Machine-learning estimates, not calculations

Task: estimate the ML-predicted r2SCAN+rVV10 result for fcc Ni(100) deposited on tetragonal Ba4As2O(101) (remark: this method failed a lab check: work of separation).
Answer: interface separation energy 1.74 J/m²

Q: What does ML-predicted r2SCAN+rVV10 give for fcc Pb(111) deposited on α-Ti2Se(010)?
A: The interface separation energy is 1.86 J/m².

Q: What does ML-predicted r2SCAN+rVV10 give for β′-TaRu(101) deposited on tetragonal Sr4As2O(101) (remark: this method failed a lab check: work of separation)?
A: The interface separation energy is 1.77 J/m².

Task: estimate the ML-predicted r2SCAN+rVV10 result for MnP-type NiGe(210) covered by Ce(111) (remark: this method has passed no lab check, and failed one on pairs that react).
Answer: work of interfacial separation per unit area 3.03 J/m²

Q: What does ML-predicted r2SCAN+rVV10 give for CsCl-type HoHg(100) deposited on cubic SrF2(111) (remark: this method failed a lab check: work of separation)?
A: The interface separation energy is 0.81 J/m².

Q: What does ML-predicted r2SCAN+rVV10 give for cubic FeNi3(111) deposited on cubic Mg2Sn(111) (remark: this method failed a lab check: work of separation)?
A: The interface separation energy is 1.97 J/m².

Task: estimate the ML-predicted r2SCAN+rVV10 result for litharge-type SnO(001) covered by Au(111) (remark: this method failed a lab check: a work of adhesion's change between two substrates).
Answer: work of interfacial separation per unit area 1.07 J/m²

Q: What does ML-predicted r2SCAN+rVV10 give for orthorhombic LaRh(001) deposited on tetragonal MnAl(001)?
A: The interface separation energy is 2.78 J/m².

Q: What does ML-predicted r2SCAN+rVV10 give for orthorhombic Pd3S(001) deposited on rhombohedral Al2O3(01-12) (remark: this method failed a lab check: work of separation)?
A: The interface separation energy is 1.23 J/m².

Task: estimate the ML-predicted r2SCAN+rVV10 result for tetragonal CoSn2(101) deposited on C15 YNi2(100).
Answer: interface separation energy 2.58 J/m²

Task: estimate the ML-predicted r2SCAN+rVV10 result for hexagonal Ta3AlC2(0001) deposited on cubic KMgF3(100) (remark: this method failed a lab check: work of separation).
Answer: interface separation energy 0.84 J/m²

Task: estimate the ML-predicted r2SCAN+rVV10 result for orthorhombic AuSn4(110) deposited on rhombohedral NaHoS2(0001) (remark: this method failed a lab check: work of separation).
Answer: interface separation energy 0.63 J/m²

Q: What does ML-predicted r2SCAN+rVV10 give for B2 TbMg(100) deposited on fcc Cu(111)?
A: The interface separation energy is 2.73 J/m².

Q: What does ML-predicted r2SCAN+rVV10 give for trigonal Co2AlSi2(0001) deposited on orthorhombic TiGe2(010)?
A: The interface separation energy is 2.08 J/m².

Q: What does ML-predicted r2SCAN+rVV10 give for cubic MgAg(100) deposited on hexagonal Nb3Te4(10-10)?
A: The interface separation energy is 1.09 J/m².

Task: estimate the ML-predicted r2SCAN+rVV10 result for hexagonal Ti2AlC(0001) deposited on tetragonal NbPd3(101).
Answer: interface separation energy 4.37 J/m²

Q: What does ML-predicted r2SCAN+rVV10 give for fcc Au(110) deposited on tetragonal CuInSe2(101) (remark: this method failed a lab check: work of separation)?
A: The interface separation energy is 1.2 J/m².

Task: estimate the ML-predicted r2SCAN+rVV10 result for β′-TaRu(101) deposited on cubic CoAl(110).
Answer: interface separation energy 4.69 J/m²

Task: estimate the ML-predicted r2SCAN+rVV10 result for Pm-3m HoRh(111) on P63/mmc CrSb(0001).
Answer: interface separation energy 3.09 J/m²

Task: estimate the ML-predicted r2SCAN+rVV10 result for Cu(001) on In2O3(11−20) (corundum structure) (remark: this method failed a lab check: a work of adhesion's change between two substrates).
Answer: work of interfacial separation per unit area 1.68 J/m²

Task: estimate the ML-predicted r2SCAN+rVV10 result for tetragonal FePt(100) deposited on fcc Al(110).
Answer: interface separation energy 4.54 J/m²

Q: What does ML-predicted r2SCAN+rVV10 give for tetragonal AgAuF4(112) deposited on orthorhombic YF3(101)?
A: The interface separation energy is 0.56 J/m².

Q: What does ML-predicted r2SCAN+rVV10 give for I4/mcm Ir3Si(101) on I4/mmm Sr3Ti2O7(001) (remark: this method failed a lab check: work of separation)?
A: The interface separation energy is 1.12 J/m².

Task: estimate the ML-predicted r2SCAN+rVV10 result for B2 VTc(100) deposited on hexagonal InN(11-20) (remark: this method failed a lab check: work of separation).
Answer: interface separation energy 3.65 J/m²

Q: What does ML-predicted r2SCAN+rVV10 give for C2/m Nb6C5(021) on Im-3m V(100)?
A: The interface separation energy is 4.31 J/m².

Q: What does ML-predicted r2SCAN+rVV10 give for Heusler Co2FeSi(111) deposited on CsCl-type LiTl(110)?
A: The interface separation energy is 2.43 J/m².

Task: estimate the ML-predicted r2SCAN+rVV10 result for MnP-type PtSi(111) covered by Ca(001) (remark: this method has passed no lab check, and failed one on pairs that react).
Answer: work of interfacial separation per unit area 2.3 J/m²

Task: estimate the ML-predicted r2SCAN+rVV10 result for P63/mmc Re(10-11) on Pm-3m FeNi3(111).
Answer: interface separation energy 5.1 J/m²

Task: estimate the ML-predicted r2SCAN+rVV10 result for P4/mmm FePd(001) on P6/mmm TaB2(10-11).
Answer: interface separation energy 3.8 J/m²

Task: estimate the ML-predicted r2SCAN+rVV10 result for bcc Cs(111) deposited on cubic PtSn2(111).
Answer: interface separation energy 0.98 J/m²

Q: What does ML-predicted r2SCAN+rVV10 give for P63/mmc Be(0001) on R-3m GeSb2Te4(0001) (remark: this method failed a lab check: work of separation)?
A: The interface separation energy is 0.37 J/m².

Task: estimate the ML-predicted r2SCAN+rVV10 result for hexagonal NiSb(10-10) deposited on rhombohedral TiNb3O6(10-11) (remark: this method failed a lab check: work of separation).
Answer: interface separation energy 0.64 J/m²